ML estimates for possibly hypothetical materials:

Calculations on amorphous SiPAlOx (Si:P:Al = 64:18:18) with ML-r2SCAN+rVV10 (remark: a learned potential made the glass) yield a formation energy E_f of -2.87 eV per atom.
With ML-r2SCAN meta-GGA, we obtain for a Mo₃V/amorphous SiO₂ gate stack (remark: a learned potential made the glass; this method failed a lab check) an EWF of 3.99 eV.
Calculations on LaRh3 on InAlAs2(110) with ML-r2SCAN meta-GGA yield an interfacial energy σ of -0.34 J/m².
Calculations on the Ba(110)/YVO₄(100) interface with ML-r2SCAN+rVV10 (remark: this method failed a lab check) yield an ideal work of separation (W_sep) of 1.22 J/m².